Estimates, from a fitted model

# ML-estimated bulk modulus [GPa]; ML-estimated Debye temperature [K]; ML-estimated volume per atom [Å³]
Sb3Mo3N = 120, 301, 18.52
V0.485Nb0.485Sb2 = 100, 300, 21.3
Ti5C3 = 180, 679, 12.33
LiCrCuCF7 = 36, 315, 12.04
H4PbI2.7Cl0.3N = 13, 134, 22.5
CeIrGa5 = 110, 305, 18.56
Zn4Ge2S7(SH)2 (Cmc21, no. 36) = 39, 290, 20.3
RbCo2H3Mo2O8 = 60, 335, 12.10